Surrogate-model predictions

* monoclinic HfO2 (P21/c), vacancy of O next to interstitial Cr: ML-estimated HSE association energy for Fermi energy at the conduction band edge (positive means attraction) 1.25 eV
* Si, Coᵢ–Cuᵢ center: ML-HSE association energy for Coᵢ (q = +1) + Cuᵢ (q = +1) → (Coᵢ–Cuᵢ) (q = +2) (positive means attraction) -0.18 eV